Values estimated by a neural network for materials that may not exist (not first-principles results):

Task: estimate the ML-r²SCAN+U result for Ag6F12Ni in P63/mcm.
Answer: spin polarisation at Fermi level -99 %

Task: estimate the ML-r2SCAN result for Al3Fe3Ge4 in P42/mcm.
Answer: spin polarisation at Fermi level -5 %

Task: estimate the ML-r2SCAN result for As2Pr10Ru3Y10 in C2/m (remark: 4f moments left out).
Answer: spin polarisation at Fermi level 1 %

Q: What does ML-r2SCAN give for Sr2ScCo12Ni3 in F-43m?
A: The spin polarisation at Fermi level is -69 %.